Compound & Method & Remark & Result \\
\hline
a-Tm$_{0.9}$Nb$_{0.1}$O$_{1.6}$–4H-SiC interface & ML-r²SCAN with hybrid band edges & a learned potential made the glass; this method failed a lab check; 4f levels left out & conduction band offset (Tm$_{0.9}$Nb$_{0.1}$O$_{1.6}$ minus 4H-SiC) 0.06 eV \\
a-GaO$_{0.91}$N$_{0.39}$–4H-SiC interface & ML-r²SCAN with hybrid band edges & a learned potential made the glass; this method failed a lab check & conduction band offset (Ga$_1$O$_{0.91}$N$_{0.39}$ minus 4H-SiC) -1.25 eV \\
amorphous Ho2Be2O5 on GaN & ML-r²SCAN with hybrid band edges & a learned potential made the glass; this method failed a lab check; 4f levels left out & conduction band offset (Ho$_2$Be$_2$O$_5$ minus GaN) 1.90 eV \\
a-Ga$_{0.8}$Eu$_{0.2}$O$_{1.5}$–GaN interface & ML-r²SCAN with hybrid band edges & a learned potential made the glass; this method failed a lab check & conduction band offset (Ga$_{0.8}$Eu$_{0.2}$O$_{1.5}$ minus GaN) 0.72 eV \\
amorphous Ta0.8Tb0.2O2.3 on Ge & ML-r²SCAN with hybrid band edges & a learned potential made the glass; this method failed a lab check; 4f levels left out & conduction band offset (Ta$_{0.8}$Tb$_{0.2}$O$_{2.3}$ minus Ge) 1.88 eV \\
amorphous Sr0.8Zn0.2O1 on 4H-SiC & ML-r²SCAN with hybrid band edges & a learned potential made the glass; this method failed a lab check & conduction band offset (Sr$_{0.8}$Zn$_{0.2}$O$_1$ minus 4H-SiC) -0.80 eV \\
amorphous Hf0.6Si0.4O2 on monolayer WS2 & ML-r²SCAN with hybrid band edges & a learned potential made the glass; this method failed a lab check & conduction band offset (Hf$_{0.6}$Si$_{0.4}$O$_2$ minus WS$_2$) 2.03 eV \\
a-Ga$_{0.9}$Al$_{0.1}$O$_{1.09}$N$_{0.27}$–4H-SiC interface & ML-r²SCAN with hybrid band edges & a learned potential made the glass; this method failed a lab check & conduction band offset (Ga$_{0.9}$Al$_{0.1}$O$_{1.09}$N$_{0.27}$ minus 4H-SiC) -1.07 eV \\
amorphous Ho0.9Tm0.1S1.5 on 4H-SiC & ML-r²SCAN with hybrid band edges & a learned potential made the glass; this method failed a lab check; 4f levels left out & conduction band offset (Ho$_{0.9}$Tm$_{0.1}$S$_{1.5}$ minus 4H-SiC) -0.16 eV \\
a-Ho$_{0.9}$Sr$_{0.1}$O$_{1.45}$–4H-SiC interface & ML-r²SCAN with hybrid band edges & a learned potential made the glass; this method failed a lab check; 4f levels left out & conduction band offset (Ho$_{0.9}$Sr$_{0.1}$O$_{1.45}$ minus 4H-SiC) -0.28 eV \\
amorphous Er0.6Ta0.4O1.9 on monolayer MoSe2 & ML-r²SCAN with hybrid band edges & a learned potential made the glass; this method failed a lab check; 4f levels left out & conduction band offset (Er$_{0.6}$Ta$_{0.4}$O$_{1.9}$ minus MoSe$_2$) 2.07 eV \\
a-Sc$_{0.7}$Hf$_{0.3}$O$_{1.2}$N$_{0.3}$–ML MoS$_2$ interface & ML-r²SCAN with hybrid band edges & a learned potential made the glass; this method failed a lab check & conduction band offset (Sc$_{0.7}$Hf$_{0.3}$O$_{1.2}$N$_{0.3}$ minus MoS$_2$) 2.37 eV \\
amorphous Si0.9Sr0.1O1.9 on Si & ML-r²SCAN with hybrid band edges, after melting in r²SCAN & this method failed a lab check & conduction band offset (Si$_{0.9}$Sr$_{0.1}$O$_{1.9}$ minus Si) 2.67 eV \\
a-Ta$_{0.8}$Ti$_{0.2}$O$_{2.4}$–GaN interface & ML-r²SCAN with hybrid band edges & a learned potential made the glass; this method failed a lab check & conduction band offset (Ta$_{0.8}$Ti$_{0.2}$O$_{2.4}$ minus GaN) 1.10 eV \\
a-HfO$_2$–InAs interface & ML-r²SCAN with hybrid band edges & a learned potential made the glass; this method failed a lab check & conduction band offset (HfO$_2$ minus InAs) 3.40 eV \\
a-Lu$_{0.9}$Si$_{0.1}$O$_{1.55}$–GaN interface & ML-r²SCAN with hybrid band edges & a learned potential made the glass; this method failed a lab check & conduction band offset (Lu$_{0.9}$Si$_{0.1}$O$_{1.55}$ minus GaN) 1.65 eV \\
a-Tm$_2$Ti$_2$S$_7$–GaN interface & ML-r²SCAN with hybrid band edges & a learned potential made the glass; this method failed a lab check; 4f levels left out & conduction band offset (Tm$_2$Ti$_2$S$_7$ minus GaN) 0.64 eV \\
a-Tb$_2$O$_3$–ML MoTe$_2$ interface & ML-r²SCAN with hybrid band edges & a learned potential made the glass; this method failed a lab check; 4f levels left out & conduction band offset (Tb$_2$O$_3$ minus MoTe$_2$) 2.65 eV \\
a-Sm$_2$Si$_2$O$_7$–GaN interface & ML-r²SCAN with hybrid band edges & a learned potential made the glass; this method failed a lab check; 4f levels left out & conduction band offset (Sm$_2$Si$_2$O$_7$ minus GaN) 2.68 eV \\
a-ZnO$_{0.61}$N$_{0.26}$–ML WSe$_2$ interface & ML-r²SCAN with hybrid band edges & a learned potential made the glass; this method failed a lab check & conduction band offset (Zn$_1$O$_{0.61}$N$_{0.26}$ minus WSe$_2$) -0.15 eV \\
a-Ti$_{0.9}$Si$_{0.1}$O$_2$–Ge interface & ML-r²SCAN with hybrid band edges & a learned potential made the glass; this method failed a lab check & conduction band offset (Ti$_{0.9}$Si$_{0.1}$O$_2$ minus Ge) 1.24 eV \\
amorphous Pr0.8Hf0.2O1.6 on monolayer WSe2 & ML-r²SCAN with hybrid band edges & a learned potential made the glass; this method failed a lab check; 4f levels left out & conduction band offset (Pr$_{0.8}$Hf$_{0.2}$O$_{1.6}$ minus WSe$_2$) 2.87 eV \\